amorphous Al81Ba13Si6 oxide
functional: ML-r2SCAN+rVV10
remark: a learned potential made the glass
formation energy per atom (E_form): -3.24 eV per atom

a-As0.51Te0.37Se0.12
functional: ML-r2SCAN+rVV10
remark: a learned potential made the glass
formation energy per atom (E_form): 0.10 eV per atom

a-Zr0.66O0.07H0.27 (density 2.176 g/cm³)
functional: ML-r2SCAN+rVV10
remark: a learned potential made the glass
formation energy per atom (E_form): -0.60 eV per atom

amorphous Ge70Bi25Y5 oxide
functional: ML-r2SCAN+rVV10
remark: a learned potential made the glass
formation energy per atom (E_form): -1.73 eV per atom

amorphous C52Lu48 oxynitride with 50% N
functional: ML-r2SCAN+rVV10
remark: a learned potential made the glass
formation energy per atom (E_form): -2.15 eV per atom

a-Ge0.45Zr0.32Ta0.23O2.115
functional: ML-r2SCAN+rVV10
remark: a learned potential made the glass
formation energy per atom (E_form): -2.63 eV per atom

a-Sn0.32Hf0.31Ga0.21Zr0.16O1.895
functional: ML-r2SCAN+rVV10
remark: a learned potential made the glass
formation energy per atom (E_form): -2.72 eV per atom

a-Si0.73C0.17O0.06H0.04 (density 2.242 g/cm³)
functional: ML-r2SCAN+rVV10
remark: a learned potential made the glass
formation energy per atom (E_form): 0.03 eV per atom

amorphous Ge21Sb17Te53S9
functional: ML-r2SCAN+rVV10
remark: a learned potential made the glass
formation energy per atom (E_form): 0.00 eV per atom

amorphous Ta57Ti26Te17 oxide
functional: ML-r2SCAN+rVV10
remark: a learned potential made the glass
formation energy per atom (E_form): -2.79 eV per atom

a-La0.54Si0.31Hf0.15O1.73
functional: ML-r2SCAN+rVV10
remark: a learned potential made the glass
formation energy per atom (E_form): -3.56 eV per atom

a-Nb0.6Ti0.25Ba0.08Zr0.07O2.22
functional: ML-r2SCAN+rVV10
remark: a learned potential made the glass
formation energy per atom (E_form): -3.06 eV per atom

a-In0.67Zn0.21Ga0.12O1.39
functional: ML-r2SCAN+rVV10
remark: a learned potential made the glass
formation energy per atom (E_form): -1.76 eV per atom

a-Ga0.25Ta0.2Se0.55
functional: ML-r2SCAN+rVV10
remark: a learned potential made the glass
formation energy per atom (E_form): -0.66 eV per atom

a-Ge0.37Te0.08S0.55
functional: ML-r2SCAN+rVV10
remark: a learned potential made the glass
formation energy per atom (E_form): -0.22 eV per atom

a-Si0.61Sr0.23Al0.16O1.69
functional: ML-r2SCAN+rVV10
remark: a learned potential made the glass
formation energy per atom (E_form): -3.13 eV per atom

a-Sn0.79Si0.11Al0.1O1.95
functional: ML-r2SCAN+rVV10
remark: a learned potential made the glass
formation energy per atom (E_form): -1.97 eV per atom

amorphous Cr67B20Co7Cu6
functional: ML-r²SCAN
remark: a learned potential made the glass
formation energy per atom (E_form): 0.27 eV per atom

a-SiCaOxNy (Si:Ca = 90:10, O:N = 70:30)
functional: ML-r2SCAN+rVV10
remark: a learned potential made the glass
formation energy per atom (E_form): -2.36 eV per atom

a-YSiOxNy (Y:Si = 51:49, O:N = 66:34)
functional: ML-r2SCAN+rVV10
remark: a learned potential made the glass
formation energy per atom (E_form): -2.77 eV per atom

a-P0.45Si0.39Ba0.16O2.065
functional: ML-r2SCAN+rVV10
remark: a learned potential made the glass
formation energy per atom (E_form): -2.74 eV per atom

a-Mo0.37Si0.07B0.56
functional: ML-r²SCAN
remark: a learned potential made the glass
formation energy per atom (E_form): -0.09 eV per atom

a-Sn0.63Si0.19Mg0.12Ga0.06O1.85
functional: ML-r2SCAN+rVV10
remark: a learned potential made the glass
formation energy per atom (E_form): -2.08 eV per atom

a-Ta0.68H0.32 (density 1.718 g/cm³)
functional: ML-r2SCAN+rVV10
remark: a learned potential made the glass
formation energy per atom (E_form): -0.01 eV per atom